According to ML-DFT (r2SCAN), V7Fe2Ni6Te2Pd12 (Fmm2, orthorhombic) has an estimated band gap E_g of 0.00 eV.
At the ML-hybrid DFT (HSE06) level, tin substituting for antimony in Ga4GeSb2Te (I-42m, tetragonal) (remark: further charges may be stable) shows an acceptor ionization energy (0/-) of 0.00 eV.
At the ML-r2SCAN+rVV10 level, SrCl2 (Pnma) shows an electron effective mass m* of 0.58 m₀.
According to ML-hybrid DFT (HSE06), Na2SnO3 (C2/c) has an estimated band gap E_g of 4.33 eV.
According to ML-DFT (r2SCAN), AlNi on amorphous Al2O3 with 4.5 O/nm² between them (remark: a learned potential made the glass; this method failed a lab check) has an effective work function of 4.31 eV.
According to ML-r2SCAN with HSE06 band edges, lanthanum substituting for calcium in CaSb2S4 (Pnma, orthorhombic) (Δμ at the growth limit of lowest defect ΔH_f) (remark: further charges may be stable) has a defect formation energy E^f for a mid-gap Fermi level of 0.05 eV.
According to ML-r2SCAN+rVV10, two-layer LuOBr (remark: this method failed a lab check) has a work of separation of 0.272 J/m^2.
According to ML-DFT (r2SCAN), the (10-1) surface of BiAgS2 (P21/c) has an ionization potential (IP) of 5.14 eV.
At the ML-DFT (r2SCAN) level, AlNiSnRuPtAu5 (F-43m) shows a K_0 of 166 GPa.
According to ML-r2SCAN with HSE06 band edges, nitrogen substituting for oxygen in Ga2SiO5 (C2/c, monoclinic) (remark: further charges may be stable) has an ε(+/0) − E_v of 1.46 eV.
According to ML-DFT (r2SCAN), B solute in Ni at 800 K has an intergranular segregation free energy of -1.59 eV.
At the ML-DFT (r2SCAN) level, NdFe6Ga6 (Immm, orthorhombic) shows an α_V/3 at 300 K of 13.5 10⁻⁶/K.
At the ML-DFT (r2SCAN) level, a dilute Ag solute in Hf (P63/mmc) shows a solution energy E_sol (elemental solute reference) of 0.45 eV.
According to ML-DFT (r2SCAN), K2EuGdMo4O16 (Pbcn, orthorhombic) has an electron effective mass m* of 33 m₀.
According to ML-hybrid DFT (HSE06), amorphous SiO2-Ta2O5-MgO-TiO2 (18.8 mol% MgO, 17.6 mol% Ta2O5 and 4.7 mol% TiO2, balance SiO2) (remark: a learned potential made the glass) has an estimated E_gap (incl. tail states) of 4.80 eV.
According to ML-r2SCAN+D3, amorphous Ga62S14Te24 (remark: a learned potential made the glass) has an estimated bandgap without tail states of 1.51 eV.
According to ML-DFT (r2SCAN), NiSb2 on BeTe(001) has a specific interface energy γ_i of 0.90 J/m^2.
At the ML-r2SCAN+rVV10 level, the Pt(001)–ZnO(10−10) (wurtzite type) interface (remark: this method failed a lab check) shows a work of separation of 1.93 J/m^2.
At the ML-r2SCAN+rVV10 with HSE06 band edges level, the monolayer SnO/Zn(0001) interface (remark: this method failed a lab check) shows an electron Schottky barrier of 1.63 eV.
According to an ML model of a dielectric-dependent hybrid + SOC, NaNbO3/YLuO3 on KNbO3(001) (remark: this method failed a lab check) has a conduction band lineup (YLuO3 measured from NaNbO3) of 3.56 eV.
At the ML-DFT (r2SCAN) level, SrMn2Bi2(001) (P2_1/m, monoclinic) shows a surface energy per unit area of 0.57 J/m^2.
According to ML-r2SCAN+rVV10, SbTe2 (C2/c) has a formation enthalpy of -0.04 eV per atom.
At the ML-r2SCAN+U level, the interchange of one Al atom and one V atom in Be4Al5V3O16 (P2_1/m, monoclinic) (charge: 0) shows a ΔE for site exchange of a nearby atom pair of 0.29 eV.
According to ML-r2SCAN+U, Sr2Mn8Co3Ge5O22 (P21/c) has an electron effective mass m* of 0.42 m₀.
At the ML-DFT (r2SCAN) level, LiAlGe (F-43m) shows a static dielectric constant of 17.3.
According to ML-r2SCAN+U, BiCo2GaO5 (Pbca, orthorhombic) has a formation enthalpy of -1.50 eV per atom.
At the ML-r2SCAN+rVV10 level, Li3Tl2Br5(10-1) (C2/m, monoclinic) shows an ionization potential (IP) of 6.15 eV.
According to ML-DFT (r2SCAN), Ce(TeO3)2(11-1) (P2_1/c, monoclinic) has a surface energy per unit area of 0.47 J/m^2.
According to ML-DFT (r2SCAN), ErNi2P2 (P3m1, trigonal) has an unscreened plasma frequency of 4.40 eV.
At the ML-DFT (r2SCAN) level, Fe3Co4(105) (I4/mmm, tetragonal) shows an E_vac − E_F of 4.78 eV.
According to ML-DFT (r2SCAN), Hf4C2AsSe (P-6m2, hexagonal) has a K_0 of 174 GPa.
According to ML-r2SCAN on a learned potential's paths, migration of the hafnium interstitial in ZnHfN2 (P3m1, trigonal) (ion charge: 2, path: the easiest) has a migration barrier of 1.47 eV.